Q: What does ML-DFT-r2SCAN give for amorphous Si₂₅.₉Al₁₂.₂O₄₅.₈N₁₆.₁ (remark: a learned potential made the glass)?
A: The energy of formation is -2.40 eV per atom.

Task: estimate the ML-DFT-r2SCAN result for amorphous Al-Ta-Si-Ti-O (cation ratio Al:Ta:Si:Ti = 35:34:27:4) (remark: a learned potential made the glass).
Answer: energy of formation -2.99 eV per atom

Q: What does ML-DFT-r2SCAN give for amorphous As71La22Al7 oxide (remark: a learned potential made the glass)?
A: The energy of formation is -2.33 eV per atom.

Q: What does ML-r2SCAN+D3 give for amorphous Si34As12Se54 (remark: a learned potential made the glass)?
A: The energy of formation is -0.29 eV per atom.

Task: estimate the ML-DFT-r2SCAN result for amorphous Y/Al-doped SiO₂ (15 cation % Y and 8 cation % Al) (remark: a learned potential made the glass).
Answer: energy of formation -3.05 eV per atom

Task: estimate the ML-r2SCAN+D3 result for amorphous germanium-antimony-sulfur (26 at.% Ge, 22 at.% Sb and 52 at.% S) (remark: a learned potential made the glass).
Answer: energy of formation -0.17 eV per atom

Task: estimate the ML-DFT-r2SCAN result for amorphous Ti61S39 oxynitride with 36% N (remark: a learned potential made the glass).
Answer: energy of formation -1.84 eV per atom

Task: estimate the ML-DFT-r2SCAN result for amorphous Ba-doped SiO₂ (5 cation % Ba) (remark: a learned potential made the glass).
Answer: energy of formation -2.94 eV per atom

Q: What does ML-DFT-r2SCAN give for amorphous Y-doped SiO₂ (8 cation % Y) (remark: a learned potential made the glass)?
A: The energy of formation is -2.98 eV per atom.

Task: estimate the ML-DFT-r2SCAN result for amorphous Se94Ta6 oxide (remark: a learned potential made the glass).
Answer: energy of formation -1.52 eV per atom

Q: What does ML-DFT-r2SCAN give for amorphous Si65Y29Al6 oxynitride with 30% N (remark: a learned potential made the glass)?
A: The energy of formation is -2.57 eV per atom.

Task: estimate the ML-r2SCAN+D3 result for amorphous gallium-germanium-antimony-tellurium (4 at.% Ga, 17 at.% Ge, 24 at.% Sb and 55 at.% Te) (remark: a learned potential made the glass).
Answer: energy of formation -0.01 eV per atom